Crystal & Space group & Case & Theory & Remark & Result \\
\hline
interface of PbHf$_{0.25}$Ti$_{0.75}$O$_{3}$ with BaHf$_{0.25}$Ti$_{0.75}$O$_{3}$, coherently strained to (001)-oriented PbSnO$_{3}$ & - & - & an ML model of a dielectric-dependent hybrid with spin–orbit coupling & this method failed a lab check & CBM of BaHf$_{0.25}$Ti$_{0.75}$O$_{3}$ relative to PbHf$_{0.25}$Ti$_{0.75}$O$_{3}$ 0.0 eV \\
trigonal hafnium disulfide (0001) on top of cubic magnesium oxide (100) & - & - & ML-r2SCAN+rVV10 with HSE06 band edges & - & VBM of HfS$_{2}$ relative to MgO -0.2 eV \\
bilayer SO2 & - & - & ML-r2SCAN+rVV10 & this method failed a lab check & work of adhesion (W$_{ad}$) 0.19 J/m² \\
Mg$_{3}$Te$_{2}$Se & Cc, #9 & tellurium-site vacancy (V$_{Te}$), in the growth that favours it most & ML-r2SCAN+rVV10 with HSE06 band edges & further charges may be stable & formation energy with the Fermi level at midgap 1.9 eV \\
BeB$_{31}$ON$_{31}$(01$\bar{1}$8) & R3m, #160 & - & ML-r²SCAN & - & ionisation energy 6.0 eV \\
NaCaCdTeO$_{2}$ & Pbcn, #60 & - & ML-r2SCAN+rVV10 & - & conduction-band effective mass 0.6 m_e \\
CePt2Si & P6222 & (0001) surface & ML-r²SCAN & - & electron work function 3.3 eV \\
tetragonal AlScAg$_2$Se$_4$ & I-4, No. 82 & copper at the scandium position & ML-HSE06 & further charges may be stable & charge-state transition level (0/-) referenced to the VBM 0.6 eV \\
Li2MoAu2 & R-3m & (0001) surface & ML-r²SCAN & - & surface energy 0.6 J/m² \\
silicon with an a-Si$_{0.9}$Ta$_{0.1}$O$_{1.25}$N$_{0.53}$ overlayer & - & - & ML-r2SCAN with hybrid band edges & a learned potential made the glass; this method failed a lab check & electron injection barrier 1.9 eV \\
amorphous La50Y45Sb5 oxide & - & - & an ML model of a learned potential & - & density 5.4 g/cm³ \\
2L-CoNiO$_{4}$ & - & - & ML-r2SCAN+rVV10 & this method failed a lab check & work of adhesion (W$_{ad}$) 0.50 J/m² \\
ZrTi$_{4}$C$_{3}$N & P4/mmm, #123 & Ti–Zr exchange defect, charge: 0 & ML-r²SCAN & - & energy cost of swapping two nearby atoms -0.2 eV \\
amorphous Ni36Y64 & - & - & ML-r²SCAN & a learned potential made the glass & density 5.4 g/cm³ \\
VRhSi(012) & Pnma, #62 & - & ML-r2SCAN+rVV10 & - & electron work function 4.4 eV \\
cubic iridium(100) on top of tungsten diarsenide (010) (Cmc2$_{1}$), lattice match 3 & - & - & ML-r2SCAN+rVV10 & this method failed a lab check & ideal work of separation (W$_{sep}$) 3.2 J/m² \\